Estimated by a model fitted to DFT

We ran ML-predicted r²SCAN+rVV10 on I4/mmm ZrH2(101) on R-3m PtCoO2(01-12) and found that its interfacial work of separation is 2.76 J/m².
We ran ML-predicted r²SCAN+rVV10 on the cubic Pd(100)/orthorhombic Y3Ge5(011) interface and found that its interfacial work of separation is 3.81 J/m².
We ran ML-predicted r²SCAN+rVV10 on the hexagonal Ru(10-10)/hexagonal WC(10-11) interface and found that its interfacial work of separation is 5.45 J/m².
We ran ML-predicted r²SCAN+rVV10 on the cubic Pt(110)/orthorhombic NdScO3(001) interface (remark: this method failed a lab check: work of separation) and found that its interfacial work of separation is 2.27 J/m².
When CuZn(110) on BaO-ended BaSnO3(001) (cubic perovskite structure) is calculated with ML-predicted r²SCAN+rVV10 (remark: this method failed a lab check: a work of adhesion's change between two substrates), the interfacial work of separation is 0.83 J/m².
We ran ML-predicted r²SCAN+rVV10 on the orthorhombic Ru4Si3(001)/rhombohedral Bi(01-12) interface and found that its interfacial work of separation is 2.04 J/m².
We ran ML-predicted r²SCAN+rVV10 on the TiSi2(111) [Fddd]/hexagonal Hf5Si3(10-11) interface and found that its interfacial work of separation is 3.46 J/m².
We ran ML-predicted r²SCAN+rVV10 on P42/nmc ZrO2(101) on Pnma PbBr2(100) and found that its interfacial work of separation is 0.35 J/m².
We ran ML-predicted r²SCAN+rVV10 on Li(110) on Ni2B(112) (CuAl2 structure) (remark: this method has passed no lab check, and failed one on pairs that react) and found that its interfacial work of separation is 2.78 J/m².
When an Ir(111) coating on SrMoO3(110) is calculated with ML-predicted r²SCAN+rVV10 (remark: this method has passed no lab check, and failed one on pairs that react), the interfacial work of separation is 2.3 J/m².
We ran ML-predicted r²SCAN+rVV10 on C2/m TaSb2(10-1) on P63/mmc Ti3SiC2(0001) and found that its interfacial work of separation is 2.83 J/m².
We ran ML-predicted r²SCAN+rVV10 on the tetragonal Si3Ge(112) [diamond structure (110)]/trigonal Ho2O2Se(01-11) interface and found that its interfacial work of separation is 1.29 J/m².
When Be(0001) on Hf-ended SrHfO3(101) (orthorhombic perovskite structure) is calculated with ML-predicted r²SCAN+rVV10 (remark: this method failed a lab check: a work of adhesion's change between two substrates), the interfacial work of separation is 1.29 J/m².
We ran ML-predicted r²SCAN+rVV10 on the cubic Ni(110)/orthorhombic NiSi(001) interface and found that its interfacial work of separation is 4.51 J/m².
We ran ML-predicted r²SCAN+rVV10 on Cmcm LaRh(001) on P4/nmm AgLaOS(001) (remark: this method failed a lab check: work of separation) and found that its interfacial work of separation is 2.25 J/m².
When the rhombohedral Al2O3(0001)/hexagonal MnTe(10-12) interface is calculated with ML-predicted r²SCAN+rVV10, the interfacial work of separation is 0.93 J/m².